ML-r2SCAN with HSE06 band edges predicts that LaNi3 on Si(110) (remark: this method failed a lab check) has a hole barrier of 0.6 eV.

ML-r2SCAN with HSE06 band edges gives a HfZn<sub>2</sub> contact to α-Ga<sub>2</sub>O<sub>3</sub>(11-20) (remark: this method failed a lab check) a hole barrier of 4.4 eV.

ML-r2SCAN with HSE06 band edges predicts that VSi2 on AlN(000-1) (remark: this method failed a lab check) has a hole barrier of 3.7 eV.

ML-r2SCAN with HSE06 band edges gives a Pt<sub>3</sub>Pb contact to c-BN(110) (remark: this method failed a lab check) a hole barrier of 3.2 eV.

ML-r2SCAN with HSE06 band edges gives a ScAs contact to AlAs(001) (remark: this method failed a lab check) a hole barrier of 1.2 eV.

ML-r2SCAN with HSE06 band edges gives an YPb<sub>3</sub> contact to Ge(110) (remark: this method failed a lab check) a hole barrier of 0.1 eV.

ML-r2SCAN with HSE06 band edges predicts that an AgZn contact to Si(110) (remark: this method failed a lab check) has a hole barrier of 0.4 eV.

ML-r2SCAN with HSE06 band edges predicts that NbPtSi on Si(111), with segregated Ga (remark: this method failed a lab check) has a hole barrier of 0.5 eV.

ML-r2SCAN with HSE06 band edges predicts that a WNi<sub>4</sub> contact to AlGaN<sub>2</sub>(0001) (remark: this method failed a lab check) has a hole barrier of 2.3 eV.

ML-r2SCAN with HSE06 band edges predicts that TaPt3 on AlGaN2(10-10) (remark: this method failed a lab check) has a hole barrier of 2.3 eV.

ML-r2SCAN with HSE06 band edges gives HfRh on Si(110), with segregated N (remark: this method failed a lab check) a hole barrier of 0.6 eV.

ML-r2SCAN with HSE06 band edges gives NiB on CdSe(000-1) (remark: this method failed a lab check) a hole barrier of 1.3 eV.